| Formula | Functional | Remark | Result |
|---|---|---|---|
| ZnTe/In0.1875Ga0.8125As0.6875Sb0.3125 interface, (001) orientation, at the in-plane lattice constant of GaSb | ML-HSE06+SOC | this method failed a lab check | barrier height for electrons going from ZnTe to In0.1875Ga0.8125As0.6875Sb0.3125 -1.25 eV |
| InGaAs (In fraction 0.9375)/CdSe interface, (001) orientation, at the in-plane lattice constant of InAs | ML-HSE06+SOC | this method failed a lab check | barrier height for electrons going from In0.9375Ga0.0625As to CdSe 0.30 eV |